Machine-learning estimates, not calculations

estimated r²SCAN+rVV10 gives cubic cesium hexachloroplatinate (111) covered by trigonal hafnium disulfide (0001) a work of separation of 0.2 J/m².
estimated r²SCAN+rVV10 predicts that P63/mmc TiSe(10-10) on Pnma TiSi(110) has a work of separation of 1.5 J/m².